Estimates, from a fitted model

Columns: ML-estimated highest phonon frequency [cm^-1]; ML-estimated melting point [K]; ML-estimated Debye temperature [kelvins]; ML-estimated thermal conductivity κ [W m⁻¹ K⁻¹]; ML-estimated formation enthalpy [eV/atom]
NaIF4 = 540 502 210 0.90 -1.95
SrRb2Ta2O7 = 810 1771 380 1.77 -2.99
BaZnSe2 (P4/nmm) = 230 1460 230 1.06 -1.59
Hf0.8Zr0.2SiO4 = 1000 2182 630 9.6 -3.55
NiO2 = 650 1279 470 61 -0.77
Mg2As1.5P0.5O7 (C2/m) = 1100 1445 560 3.68 -2.36
Ba2CoF6 = 480 1331 300 1.78 -3.54
Cs2La2Zr3O10 = 750 2241 410 1.98 -3.49
Ba4Cd2O14S2Si = 1200 1521 330 1.28 -2.55
Y2PdCoO6 = 630 1822 440 3.46 -2.48
CaIr0.38Pd0.62O3 = 670 1501 400 3.73 -1.82
Na2ZrTeF12 = 670 659 240 1.21 -2.91
Fe1.08Te0.7Se0.3 = 260 1208 200 2.77 -0.21
SrSe2 = 240 1363 230 1.75 -1.54
Cs3Rb2ZnBi2Br13 = 200 782 120 0.241 -1.44
Ag0.94H0.06CrSi2O6 = 1100 1611 540 2.80 -2.49
B0.96Au0.04 = 1200 1942 990 50.1 -0.04
Nd3Al5O12 = 860 2121 630 8.3 -3.62
K6Re2SiF18 = 720 815 260 1.07 -2.92
RbCuBr3 = 210 707 140 0.66 -1.14
CrTl2GaSe4 = 310 1018 160 0.53 -0.59
Co2Ge3S3 = 410 1284 450 11.2 -0.43
Y0.3Al0.7N = 810 2163 650 6.6 -1.65
LiGdSiO4 = 940 1766 510 3.25 -3.35
CaTiS3O9 = 1200 804 370 2.00 -2.10
NaAl3H6S2O14 = 2700 933 640 3.35 -2.06
Ge0.91Zn0.09 = 270 701 320 19.8 0.03
O9Sc4Sr3 = 730 2290 510 3.23 -3.64
Fe2WS6 = 450 1262 280 6.5 -0.56